## Y4Ti4InAu3 (P6/m), (20-21) slab
ML-DFT (r2SCAN) results
WF: 3.53 eV

## CoZn3Al9 (C2/m)
ML-DFT (r2SCAN) results
plasma frequency ωp: 5.38 eV

## Rb4Y3ScS8 (Pm)
ML-DFT (r2SCAN) results
bulk modulus: 46.3 GPa

## Ta4CoNi (I422)
ML-DFT (r2SCAN) results
predicted bandgap: 0.00 eV

## β-AlGaO3/β-(AlxGa1−x)2O3 (x = 0.75) heterojunction on β-Ga2O3(−201)
an ML model of a dielectric-dependent hybrid with spin–orbit coupling results
remark: this method failed a lab check
valence-band offset (β-AlGaO3 minus β-Al1.5Ga0.5O3): 0.18 eV

## CoNi2Sb6 (P-31m), (10-12) surface
an ML model of the study of adsorption in HSE06+D4 (starting from r2SCAN's structures) results
HSE06-D4 adsorption energy of OH: 0.10 eV

## GaIr3Pt4Au6 (Amm2)
ML-DFT (r2SCAN) results
plasma frequency ωp: 4.03 eV

## Ti3Sb/germanium(100) metal-semiconductor junction
ML-r2SCAN with HSE06 band edges results
remark: this method failed a lab check
electron injection barrier: 0.49 eV

## amorphous Si88Mg12 oxynitride with 45% N
ML-DFT (r2SCAN) results
remark: a learned potential made the glass
DC dielectric constant: 6.77

## Fe4Rh3Pt2 (C2/m), (11-1) surface
an ML model of the study of adsorption in HSE06 (starting from r2SCAN+rVV10's structures) results
E_ads of CO (HSE06): -1.93 eV

## Y3AlO6 (Cmc21), (131) slab, from the bulk band edges
ML-DFT (r2SCAN) results
E_vac − E_VBM: 5.81 eV

## Au5Pt (Cmmm)
ML-DFT-PBEsol results
intrinsic resistivity at 300 K: 4.63 μΩ-cm